These calculated values have been blurred a little, so none is exact.

If approximate HSE06 is used for a fluorine–strontium defect pair (F_O–Sr_Hf) in o-hafnium oxide (Pca21) (remark: the host may rearrange around F_O–Sr_Hf(+1)), the resulting metastable (0/+1) donor level above the valence band is 1.10 eV.
Approximate r2SCAN metastable (-4/-3) transition level above the valence band for Sr on Hf's site next to Ta on Hf's site in HfZrO4 (Pc, an ordered alloy): about 4.59 eV.
Result for a vacancy–hydrogen defect pair (V_Zr–H_i) in zircon-type ZrSiO4 (remark: the host may rearrange around v_Zr–H_i(+1); the host may rearrange around v_Zr–H_i(0)), approximate r2SCAN level, metastable (0/+1) donor level above the valence band: about 0.57 eV.
The value we adopt for the approximate r2SCAN metastable (+1/+2) double donor level above the valence band of a carbon–tantalum defect pair (C_O–Ta_Hf) in ferroelectric orthorhombic hafnium oxide is about 2.4 eV.
With approximate HSE06, the metastable (-4/-3) transition level above the valence band for a nitrogen–nitrogen defect pair (N_i–N_i) in 2H-aluminum nitride (remark: the host may rearrange around N_i–N_i(-4); N_i–N_i(-4) may not be converged) is 4.63 eV.
We report the approximate r2SCAN metastable (0/+1) donor level above the valence band for a magnesium–sulfur defect pair (Mg_Si–S_O) in α-quartz silica (remark: Mg_Si–S_O(+1) may not be converged) as 1.8 eV.
For reference, the approximate HSE06 metastable (0/+1) donor level above the valence band for a fluorine–fluorine defect pair (F_O–F_O) in sapphire (alumina) is 6.6 eV.
[approximate HSE06] The metastable (0/+1) donor level above the valence band for a chlorine–magnesium defect pair (Cl_O–Mg_Zr) in monoclinic zirconia (P21/c) (remark: the host may rearrange around Cl_O–Mg_Zr(+1)) is about 1.53 eV.
The short answer is that the approximate r2SCAN metastable (-2/-1) double acceptor level above the valence band for a nitrogen–phosphorus defect pair (N_S–P_S) in 2H-molybdenum disulfide (P63/mmc) (remark: N_S–P_S(-2) has its parts in two layers) is about 0.43 eV.
For a nitrogen–scandium defect pair (N_O–Sc_Hf) in hafnium oxide (Pca21), we find the approximate r2SCAN metastable (-1/0) acceptor level above the valence band to be 1.56 eV.
Evaluating the metastable (-2/-1) double acceptor level above the valence band for a zinc–zinc defect pair (Zn_In–Zn_In) in bixbyite indium oxide (Ia-3) with approximate r2SCAN gives 0.99 eV.
This section concerns a nitrogen–silicon defect pair (N_O–Si_Hf) in hafnium oxide (Pca21) (remark: some electrons of N_O–Si_Hf(-3) may be the host's own), whose metastable (-4/-3) transition level above the valence band in approximate HSE06 is about 5.66 eV.
For a system consisting of an indium–vacancy defect pair (In_Sn–V_Sn) in alpha-tin monoxide (P4/nmm), the approximate HSE06 metastable (-3/-2) triple acceptor level above the valence band is 0.44 eV.
Approximate PBE0 puts the metastable (+1/+2) double donor level above the valence band for a fluorine–hafnium defect pair (F_O–Hf_Al) in θ-alumina at 4.84 eV.
